Estimates, from a fitted model

Columns: ML-estimated fundamental band gap [electron-volts]; ML-estimated bulk modulus [GPa]; ML-estimated volume per atom [Å^3]; ML-estimated formation enthalpy [eV/at.]; ML-estimated linear thermal expansion coefficient [10⁻⁶/K]
Al0.46Y0.54N: 3.51, 150, 13.09, -1.7, 6.8
Ga0.1B0.9N: 5.29, 200, 8.51, -1.2, 3.6
Mg0.9409Co0.0291Ga1.98O4: 4.76, 190, 10.19, -2.5, 7.3
LiNi2InO4: 2.90, 150, 9.95, -1.7, 13.0
Sn2SbS1.59Se0.41I3 (Cmcm, orthorhombic): 1.54, 21, 33.2, -0.40, 22.2
Mg0.37Mn0.63SiN2: 3.71, 190, 10.76, -1.2, 5.2
La2Lu0.2Cr0.8O6: 2.28, 110, 14.50, -3.1, 8.6
EuHgSnTe4: 1.07, 27, 34.3, -0.70, 15.7